Estimates, from a fitted model

For each compound: ML-estimated thermal conductivity [W/(m K)]; ML-estimated formation enthalpy [eV/atom]; ML-estimated linear thermal expansion coefficient [10⁻⁶ K⁻¹]; ML-estimated H_V [GPa]; ML-estimated modulus of compression [GPa]
Y3TaS7 is 0.92 -1.97 12.1 3.93 72
RbPb2I5 is 0.334 -0.86 36.0 0.389 12
Cu0.55Ag0.4InTe1.94S0.06 is 1.38 -0.31 8.2 1.63 40
MnRhS3 is 3.39 -0.71 10.3 4.00 90
NdAgZn is 11.8 -0.35 16.3 2.68 64
Tl2GeTe is 0.75 -0.11 15.4 1.22 34
NbN1.02S0.04 is 34.3 -1.16 6.7 18.7 290
Ge3.84Sn0.16As3 [R-3m, no. 166] is 5.6 -0.03 13.3 3.09 50
AgGdSeO is 1.58 -2.08 13.9 2.50 79
KY(CrO4)2 is 3.59 -2.33 14.7 4.05 59
Sm3Fe5O12 is 4.81 -2.56 8.2 10.7 160
LiHf6BF15 is 1.80 -3.34 14.5 6.9 71
Pr2Yb2Lu2Si6Se21 is 0.96 -1.25 8.9 2.61 45
LiNiAsS3 is 1.57 -0.62 18.4 1.71 35
KAl3S4N3 is 3.76 -1.00 15.3 3.70 38
Ca0.8Ba0.2F2 is 3.79 -4.24 20.2 1.78 74
Sb3N5 is 11.4 0.45 11.9 5.1 59
gallium(I) selenide is 13.6 -0.40 17.5 1.69 45
K2YCoW2O10 is 2.15 -2.48 12.6 5.7 100
La0.95Ga0.05N0.94 [Fm-3m, no. 225] is 3.24 -1.55 9.6 8.8 120
Cs3TlCoF6 is 0.65 -2.55 26.1 1.50 27
potassium tetrabromomercurate [Pnma, no. 62] is 0.487 -1.41 37.2 0.316 13
MnInBiSb2O9 is 2.47 -1.69 7.8 7.1 140
Zn5Si3Ge2As4P6 is 9.5 -0.30 6.5 10.0 80
SrIn4CO9 is 2.22 -2.05 11.6 5.5 130
Ge2Er6Fe is 1.39 -0.58 11.6 4.09 69
Zn0.97Fe0.03S is 11.5 -1.03 6.8 2.17 77
cobalt(II) telluride [Pnma, no. 62] is 12.1 -0.19 14.8 3.44 80
Sc0.3Yb1.7Si2O7 is 4.00 -3.50 4.6 10.6 150
CsLi2I3 [Pnma, no. 62] is 0.56 -1.55 48.2 0.356 14
Cd0.04Hg0.96Te is 1.25 -0.17 5.1 0.334 43
NdZn2B3Se2O12 is 1.79 -2.15 15.1 5.9 63